ML estimates for possibly hypothetical materials (not first-principles results)

We ran ML-r2SCAN+rVV10 on orthorhombic InLa<sub>2</sub>Se [Cmcm, #63] and found that its E<sub>f</sub> is -1.4 eV atom⁻¹.
When cubic Al<sub>26</sub>GaP<sub>27</sub> [F-43m, #216] is calculated with ML-evGW0, the estimated band-gap energy is 2.8 eV.
When BaPtSb2 [Cmcm] is calculated with ML-DFT (PBEsol), the estimated band-gap energy is 0.0 eV.
When orthorhombic VOI [Pmmn, #59] is calculated with ML-GW (G₀W₀@r2SCAN), the estimated band-gap energy is 1.5 eV.
We ran ML-r2SCAN+rVV10 on P63/mmc Co(10-10) on 6H SiC(10-10) (remark: this method failed a lab check) and found that its work of separation W<sub>sep</sub> is 3.9 J/m^2.
We ran ML-HSE06 + spin-orbit coupling on the InAlAs (In content 75%)–AlGaSb (Al content 12.5%) heterointerface (substrate: InAs(110)) (remark: this method failed a lab check) and found that its band offset VBM(In<sub>0.75</sub>Al<sub>0.25</sub>As) − VBM(Al<sub>0.125</sub>Ga<sub>0.875</sub>Sb) is -0.7 eV.
When rhombohedral InPdNb<sub>4</sub> [R-3, #148] is calculated with ML-r2SCAN meta-GGA, the elastic shear modulus is 56 GPa.
We ran ML-r2SCAN+rVV10 on a film of η′-Cu<sub>6</sub>Sn<sub>5</sub> (110) on fcc aluminum (111), fit 3 (remark: this method failed a lab check) and found that its work of separation W<sub>sep</sub> is 1.9 J/m^2.
We ran ML-r2SCAN meta-GGA on a neutral N vacancy in Sr6In16N [Im-3m] (N-rich) and found that its formation enthalpy is 1.6 eV.
We ran ML-HSE06 hybrid DFT on Dy incorporated on the Au sublattice in Au2O3 [No. 43] (remark: further charges may be stable; 4f levels left out) and found that its (0/+) defect level above the top of the valence band is 0.4 eV.
We ran ML-r2SCAN+rVV10 with HSE06 band edges on the hexagonal SrIn<sub>2</sub>P<sub>2</sub> (0001)/hexagonal silicon nitride (0001) interface and found that its band offset VBM(SrIn<sub>2</sub>P<sub>2</sub>) − VBM(Si<sub>3</sub>N<sub>4</sub>) is 1.4 eV.
When Mn6Se10O5 [P63/mmc] is calculated with ML-r2SCAN+D4, the bulk elastic modulus is 42 GPa.